Calculated results with some random noise added

c-Si, nearest-neighbour configuration of the C_i defect and the Ga-on-Si substitution; approximate HSE06 (remark: the host may rearrange around Ga_Si–C_i(+1)); association energy for Ga_Si(-1) + C_i(+1) + h⁺ → Ga_Si–C_i(+1) 1.01 eV
monoclinic ZrO2 (P21/c), interstitial O beside a Cl_O substitution; approximate HSE06 (remark: Cl_O–O_i(+5) has rearranged away from the named sites; the host may rearrange around Cl_O–O_i(+5); Cl_O–O_i(+5) may not be converged; the host may rearrange around Cl_O(+3)); energy released by the reaction Cl_O(+3) + O_i(+2) → Cl_O–O_i(+5) 0.46 eV
zinc-blende CdTe, In_Cd-V_Te complex; approximate HSE06; charge-conserving binding energy for In_Cd(+1) + v_Te(0) → In_Cd–v_Te(+1) 0.22 eV
wurtzite ZnO (P63mc), substitutional Ag on the Zn site immediately neighbouring one Na atom in place of a host Zn atom; approximate HSE06 (remark: a level of Na_Zn may be missing); binding energy evaluated at the conduction band's bottom -0.07 eV
α-Al2O3, nearest-neighbor pair of a Si atom occupying an Al site and substitutional La on the Al sublattice; approximate HSE06; charge-conserving binding energy for La_Al(0) + Si_Al(-1) → La_Al–Si_Al(-1) 1.03 eV
β-Si3N4 (P63/m), nearest-neighbour configuration of an empty N lattice site and a single Hf atom replacing Si; approximate HSE06; pair binding energy for a Fermi level at the valence band's top 0.87 eV
wurtzite AlN (P63mc), Y occupying one Al site directly beside the N monovacancy; approximate HSE06; binding energy (positive if they attract) (Y_Al(0) + v_N(+2) → Y_Al–v_N(+2)) 1.04 eV
zinc-blende GaAs, Se_As substitution paired with a Si_Ga substitution; approximate HSE06; binding energy of the complex formed via Se_As(+1) + Si_Ga(+1) → Se_As–Si_Ga(+2) -0.6 eV
HfO2 (Pca21), complex of Ti substituting for Hf and a H atom at an interstitial site; approximate HSE06; defect-pair binding energy for Ti_Hf(0) + H_i(+1) → Ti_Hf–H_i(+1) 0.33 eV
bixbyite In2O3, vacancy of In next to a vacancy of O; approximate HSE06 (remark: the host may rearrange around v_In–v_O(+2)); binding energy (attraction positive) for v_In(0) + v_O(+2) → v_In–v_O(+2) 1.26 eV
ZnTe (F-43m), Zn vacancy beside N at a Te site; approximate HSE06 (remark: N_Te–v_Zn can rearrange into a lower defect); binding energy (attraction positive) for N_Te(-1) + v_Zn(-1) → N_Te–v_Zn(-2) 0.02 eV
diamond, Mg on C's site next to P on C's site; approximate HSE06; binding energy of the complex formed via Mg_C(-2) + P_C(+1) → Mg_C–P_C(-1) 1.53 eV
Cu2O (Pn-3m), Cl substituting for O next to substitutional Zn on the Cu sublattice; approximate HSE06 (remark: the host may rearrange around Cl_O–Zn_Cu(-1); the host may rearrange around Cl_O(-1)); defect-pair binding energy for Cl_O(-1) + Zn_Cu(0) → Cl_O–Zn_Cu(-1) 0.94 eV
hexagonal La2O3, nearest-neighbor pair of Sr replacing a La atom and Si in place of one La atom; approximate HSE06; Fermi-level-dependent binding energy at mid-gap 0.42 eV
ZrSiO4 (I41/amd), vacancy on the O sublattice adjacent to P substituting for Si; approximate HSE06; binding energy in the neutral charge state 1.64 eV
4H-SiC, Ga on Si's site next to Mg on Si's site; approximate HSE06; binding energy (positive if they attract) (Ga_Si(-1) + Mg_Si(+1) → Ga_Si–Mg_Si(0)) 0.59 eV